ML estimates for materials that may not exist

ML-r2SCAN+rVV10 predicts that InSb3S6 (Cmc21) has a highest zone-center longitudinal optical phonon frequency of 364 1/cm.

ML-r2SCAN+U gives As1 Cr1 F12 Mo1 Pd1 (#148) a highest zone-center longitudinal optical phonon frequency of 713 1/cm.

ML-r2SCAN+rVV10 predicts that SrAs2Se4 (P1) has a highest zone-center longitudinal optical phonon frequency of 282 1/cm.

ML-r²SCAN gives B8 In2 O15 (#1) a highest zone-center longitudinal optical phonon frequency of 1616 1/cm.

ML-r2SCAN+rVV10 gives neptunium tribromide (#38) a highest zone-center longitudinal optical phonon frequency of 179 1/cm.

ML-r²SCAN predicts that F1 Ho1 O1 (#216) has a highest zone-center longitudinal optical phonon frequency of 557 1/cm.

ML-r²SCAN gives Cd1 Ge1 H6 (#148) a highest zone-center longitudinal optical phonon frequency of 2245 1/cm.

ML-r²SCAN predicts that Ca2AuF6 (Cmce) has a highest zone-center longitudinal optical phonon frequency of 513 1/cm.

ML-r2SCAN+U predicts that magnesium titanate (#2) has a highest zone-center longitudinal optical phonon frequency of 932 1/cm.

ML-r2SCAN+U gives Ca1 Ga2 Mn1 O6 (#146) a highest zone-center longitudinal optical phonon frequency of 699 1/cm.

ML-r²SCAN gives neodymium oxide (#164) a highest zone-center longitudinal optical phonon frequency of 579 1/cm.

ML-r²SCAN gives Sr2SiO3Br2 (I4/m) a highest zone-center longitudinal optical phonon frequency of 1013 1/cm.

ML-r²SCAN predicts that Fe2 O8 P1 V1 (#12) has a highest zone-center longitudinal optical phonon frequency of 1154 1/cm.

ML-r²SCAN predicts that Ba1 F6 Zn1 (#166) has a highest zone-center longitudinal optical phonon frequency of 554 1/cm.

ML-r2SCAN+rVV10 gives CsSrCl3 (Pnma) a highest zone-center longitudinal optical phonon frequency of 263 1/cm.

ML-r²SCAN gives H1 Nd1 S1 (#129) a highest zone-center longitudinal optical phonon frequency of 1269 1/cm.

ML-r²SCAN predicts that As2 Cu1 O6 (#193) has a highest zone-center longitudinal optical phonon frequency of 760 1/cm.

ML-r2SCAN+rVV10 predicts that Cd1 Mg1 S1 Se1 (#160) has a highest zone-center longitudinal optical phonon frequency of 359 1/cm.

ML-r²SCAN predicts that Au1 F6 Sr2 (#64) has a highest zone-center longitudinal optical phonon frequency of 481 1/cm.

ML-r2SCAN+rVV10 predicts that Ba3 Ca1 S6 U1 (#167) has a highest zone-center longitudinal optical phonon frequency of 316 1/cm.

ML-r2SCAN+rVV10 predicts that Cu1 La1 Ra1 S3 (#62) has a highest zone-center longitudinal optical phonon frequency of 308 1/cm.

ML-r²SCAN gives Hf1 Nd2 O5 (#62) a highest zone-center longitudinal optical phonon frequency of 763 1/cm.

ML-r²SCAN predicts that As2 Ba1 O12 Sb2 Sr1 (#4) has a highest zone-center longitudinal optical phonon frequency of 835 1/cm.

ML-r²SCAN gives Ag1 Ba2 F6 (#64) a highest zone-center longitudinal optical phonon frequency of 477 1/cm.